# Approximate values from a learned model for possibly hypothetical materials

orthorhombic lanthanum vanadite
functional: ML-r2SCAN+U
vibrational free energy (200 K): 49.0 meV/atom